Machine-learning estimates for possibly hypothetical materials.

We ran ML-r2SCAN on amorphous Sn0.85Zn0.06In0.05W0.04O1.955 (remark: a learned potential made the glass) and found that its DC dielectric constant is 14.9. When amorphous Ge25Sb15Ga9Se51 is calculated with ML-r2SCAN (remark: a learned potential made the glass), the DC dielectric constant is 20.7. We ran ML-r2SCAN on amorphous Ta56Si27Zr11Sr6 oxide (remark: a learned potential made the glass) and found that its DC dielectric constant is 13.0. We ran ML-r2SCAN on amorphous Ta0.43Al0.29Si0.28O2.07 (remark: a learned potential made the glass) and found that its DC dielectric constant is 9.1. We ran ML-r2SCAN on amorphous Sc0.66Ta0.34O1.84 (remark: a learned potential made the glass) and found that its DC dielectric constant is 20.8. We ran ML-r2SCAN on amorphous Hf65La35 oxynitride with 31% N (remark: a learned potential made the glass) and found that its DC dielectric constant is 23.8. We ran ML-r2SCAN on amorphous K0.5Y0.4Al0.1O (remark: a learned potential made the glass) and found that its DC dielectric constant is 12.4. We ran ML-r2SCAN on amorphous N61Mo23P16 oxide (remark: a learned potential made the glass) and found that its DC dielectric constant is 9.1. We ran ML-r2SCAN on amorphous Si0.92P0.08OxNy (N/(N+O) = 0.56) (remark: a learned potential made the glass) and found that its DC dielectric constant is 6.50. We ran ML-r2SCAN on amorphous Zr69La31 oxide (remark: a learned potential made the glass) and found that its DC dielectric constant is 24.4. When amorphous In40Sn39Ga21 oxide is calculated with ML-r2SCAN (remark: a learned potential made the glass), the DC dielectric constant is 14.8. We ran ML-r2SCAN on amorphous N0.3S0.7 (2.800 g/cm3) (remark: a learned potential made the glass) and found that its DC dielectric constant is 8.2. When amorphous C35N55P10 at 1.984 g/cm³ is calculated with ML-r2SCAN (remark: a learned potential made the glass), the DC dielectric constant is 5.88. We ran ML-r2SCAN on amorphous Zr0.85Ba0.15O1.85 (remark: a learned potential made the glass) and found that its DC dielectric constant is 21.4. When amorphous Si0.5Ta0.34Y0.16O2.09 is calculated with ML-r2SCAN (remark: a learned potential made the glass), the DC dielectric constant is 9.3. We ran ML-r2SCAN on amorphous Ti61Al26Y13 oxide (remark: a learned potential made the glass) and found that its DC dielectric constant is 22.0. We ran ML-r2SCAN on amorphous Si0.64W0.36O2.36 (remark: a learned potential made the glass) and found that its DC dielectric constant is 5.68. When amorphous Si58Ti30B12 oxide is calculated with ML-r2SCAN (remark: a learned potential made the glass), the DC dielectric constant is 6.25. We ran ML-r2SCAN on amorphous Ta80Zr20 oxide (remark: a learned potential made the glass) and found that its DC dielectric constant is 19.7. We ran ML-r2SCAN on amorphous Ga0.71Zn0.17Si0.12O1.475 (remark: a learned potential made the glass) and found that its DC dielectric constant is 10.4. When amorphous Ta60Pb33Na7 oxide is calculated with ML-r2SCAN (remark: a learned potential made the glass), the DC dielectric constant is 20.3. When amorphous As28Ge28Se44 is calculated with ML-r2SCAN (remark: a learned potential made the glass), the DC dielectric constant is 12.7. When amorphous Sn0.4Ge0.36Zr0.24O2 is calculated with ML-r2SCAN (remark: a learned potential made the glass), the DC dielectric constant is 13.4. We ran ML-r2SCAN on amorphous Zn0.65Ga0.26Ge0.09O1.22 (remark: a learned potential made the glass) and found that its DC dielectric constant is 11.9. When amorphous Ta0.66La0.34O2.16 is calculated with ML-r2SCAN (remark: a learned potential made the glass), the DC dielectric constant is 20.0. When amorphous Si0.77Lu0.23OxNy (N/(N+O) = 0.52) is calculated with ML-r2SCAN (remark: a learned potential made the glass), the DC dielectric constant is 9.2. We ran ML-r2SCAN on amorphous Zn0.39Sn0.31Ga0.2Hf0.1O1.51 (remark: a learned potential made the glass) and found that its DC dielectric constant is 14.5. When amorphous Si0.68Ge0.22Na0.1O1.85 is calculated with ML-r2SCAN (remark: a learned potential made the glass), the DC dielectric constant is 4.80. When amorphous As16Se79Te5 is calculated with ML-r2SCAN (remark: a learned potential made the glass), the DC dielectric constant is 10.6. We ran ML-r2SCAN on amorphous Si0.72Zr0.28OxNy (N/(N+O) = 0.47) (remark: a learned potential made the glass) and found that its DC dielectric constant is 10.7. When amorphous Hf0.81Al0.19OxNy (N/(N+O) = 0.05) is calculated with ML-r2SCAN (remark: a learned potential made the glass), the DC dielectric constant is 18.0. When amorphous Zn0.39Ga0.34Ge0.19Al0.08O1.4 is calculated with ML-r2SCAN (remark: a learned potential made the glass), the DC dielectric constant is 11.0.